Estimated by a model fitted to DFT

| Formula | Theory | Remark | Work of separation W_sep [J m⁻²] |
|---|---|---|---|
| Zr(0001) on NbC(110) (rock salt structure) | ML-r²SCAN+rVV10 | this method has passed no lab check, and failed one on pairs that react | 5 |